Throughout this document, values are a machine-learned model's estimates of what the named functional would produce, not calculations or measurements. Some random noise has been added.

The estimated r2SCAN+rVV10 result for the work of separation (relaxed separated slabs minus the joined interface, per unit area, with the impurity on its preferred side) of Cu(111) on β-gallia-structured Ga2O3(010) with 3.6e14 atoms/cm² of aluminum where the two meet (remark: this method failed a lab check: a work of adhesion's change between two substrates) is about 1.86 J m⁻².
Note on the interface between Rh(001) and Sc2O3(110) containing 1.3e15 atoms/cm² of hydrogen (remark: not checked against measurements): relaxed work of adhesion with estimated r2SCAN meta-GGA is 0.7 J m⁻².
Applied to an overlayer of Ag(001) on TaSi2(11-21) with 6.9 atoms/nm² of magnesium at the buried interface (remark: not checked against measurements), estimated r2SCAN meta-GGA gives the relaxed work of separation (cost per unit area of detaching the film, with the impurity on the more favourable face) as 1.6 J m⁻².
Estimated r2SCAN+rVV10 relaxed separation work (lower of the values for leaving the impurity on the film or on the substrate) for Au(001) on Pd2Si(11-21) with hydrogen impurities at 2.8e14 cm⁻² trapped beneath the film (remark: this method has passed no lab check, and failed one on pairs that react): about 2.5 J m⁻².
With the estimated r2SCAN+rVV10 functional, the work of separation after relaxation for the interface between Cu(111) and LiF(110) containing 13.4 atoms of silicon per square nanometre (remark: this method failed a lab check: a work of adhesion's change between two substrates) works out to 0.4 J m⁻².
According to estimated r2SCAN meta-GGA, the relaxed separation work (lower of the values for leaving the impurity on the film or on the substrate) for Ni2Si(100) covered first with 3.1 atoms of fluorine per square nanometre and then with K(110) (remark: not checked against measurements) equals 0.9 J m⁻².
Based on estimated r2SCAN+rVV10, the relaxed interfacial work of separation for the Ta(110)-on-Ta2O5(100) interface carrying 1.4e15 boron atoms per square centimetre (remark: this method failed a lab check: a work of adhesion's change between two substrates) is estimated at 1.1 J m⁻².
Estimated r2SCAN meta-GGA predicts the impurity-modified work of separation for RuAl(110) deposited over 1/4 ML of boron on β-gallia-structured Al2O3(100) (remark: not checked against measurements) to be 0.3 J m⁻².
The estimated r2SCAN+rVV10 result for the relaxed film-substrate work of separation of Co(0001) deposited over 0.62 ML of boron on Y2SiO5(-111) (remark: this method failed a lab check: a work of adhesion's change between two substrates) is 1.4 J m⁻².
Estimated r2SCAN meta-GGA predicts the work of separation (relaxed, with the impurity staying on whichever surface gives the lower energy) for the NiAl(110)/B-ended YB2(0001) interface after the addition of fluorine at a dose of 6.4e14 cm^-2 (remark: not checked against measurements) to be 1.75 J m⁻².
Note on a film of Rh(111) on YF3(010) with oxygen at a dose of 9.9e14 cm^-2 at the interface (remark: not checked against measurements): relaxed work of separation (impurity left on the energetically preferred surface) with estimated r2SCAN meta-GGA is 0.23 J m⁻².
If you need the interfacial work of separation for Al(111) in contact with Al-ended AlB2(0001) across an interface containing 12.9 atoms/nm² of chlorine (remark: this method has passed no lab check, and failed one on pairs that react), estimated r2SCAN+rVV10 gives 0.3 J m⁻².
Density functional theory with estimated r2SCAN+rVV10 puts the work of adhesion (energy per area to part the interface into relaxed surfaces, leaving the impurity where the energy is lower) for In(101) on Al-ended AlB2(0001) with hydrogen at a dose of 5.7e14 cm^-2 trapped beneath the film (remark: this method has passed no lab check, and failed one on pairs that react) at 0.7 J m⁻².
Based on estimated r2SCAN+rVV10, the work of separation for TiN(110) covered first with hydrogen impurities at 9.9e14 cm⁻² and then with Ag(111) (remark: this method has passed no lab check, and failed one on pairs that react) is estimated at 1.17 J m⁻².
For the relaxed film-substrate work of separation for In(101) on N-ended tungsten carbide-structured TaN(0001) with phosphorus at 9.0 atoms per nm² between them (remark: not checked against measurements), the estimated r2SCAN meta-GGA value is about 0.7 J m⁻².
The relaxed interfacial work of separation for RuAl(110) on NaCl(110) with fluorine at 8.2 atoms per nm² where the two meet (remark: not checked against measurements), according to estimated r2SCAN meta-GGA, is about 0.2 J m⁻².
